Q: What does ML-r²SCAN with HSE06's shift give for glassy B29Si13O34.8N23.2 (remark: a learned potential made the glass; this method failed a lab check)?
A: The predicted Tauc band gap is 5.10 eV.

Q: What does ML-DFT-HSE06 give for monoclinic TiGaBa3N4 (P2)?
A: The predicted band gap is 0.59 eV.

Task: estimate the ML-r²SCAN+rVV10 with HSE06 band edges result for Li3PO4 (010) (lithiophosphate type) covered by Cu3Au (111).
Answer: electron injection barrier 4.56 eV

Q: What does ML-DFT-HSE06 give for monoclinic RhNS3 (P2_1/m)?
A: The predicted band gap is 1.37 eV.